Estimates from a network trained on simulations (not calculations)

We ran ML-HSE06 on glassy P–S (19 at.% P and 81 at.% S) (remark: a learned potential made the glass) and found that its predicted energy gap excluding band tails is 3.21 eV.
When As6Co7Th4 (Im-3m, cubic) is calculated with ML-r2SCAN, the bulk elastic modulus is 132 GPa.
We ran ML-r2SCAN+rVV10 on CdInPS (Pmn2_1, orthorhombic) and found that its enthalpy of formation is -0.57 eV per atom.
When the LaIn0.5Sc0.5O3/SrHf0.75Zr0.25O3 heterojunction on NdScO3(001) is calculated with an ML model of a dielectric-dependent hybrid with spin–orbit coupling (remark: this method failed a lab check), the band offset CBM(second layer) − CBM(first layer) is -0.79 eV.
When hydrogen at an interstitial site in Cu2FeGeS4 (I-4, tetragonal) is calculated with an ML model of the study of a defect (r2SCAN+rVV10, against HSE06's band edges) (remark: further charges may be stable), the defect formation energy at mid-gap under the most favorable growth conditions is 1.79 eV.
When vanadium at the titanium position in O2Ti (P4_2/mnm, tetragonal) is calculated with ML-r2SCAN (remark: further charges may be stable), the ε(+/0) − Ev is 1.73 eV.
When Mn on Sn's site in Sn7HfO16 (Immm) is calculated with ML-r2SCAN with HSE06 band edges (remark: further charges may be stable), the ε(0/-) − Ev is 3.01 eV.
We ran ML-HSE06 on Y2V3O9 (P21) and found that its predicted E_gap is 2.35 eV.
We ran ML-r2SCAN on NiNp2S5Zr (Cmc2_1, orthorhombic) and found that its enthalpy of formation is -1.77 eV per atom.
When amorphous In48Sn41W11 oxide is calculated with ML-r2SCAN+rVV10 (remark: a learned potential made the glass), the density (d) is 6.80 g/cc.
We ran ML-r2SCAN on P2Se2O9 (Cc) and found that its me* is 3.6 m_e.
When the YNi/InAlP2(001) interface is calculated with ML-r2SCAN with HSE06 band edges (remark: this method failed a lab check), the electron barrier height is 0.79 eV.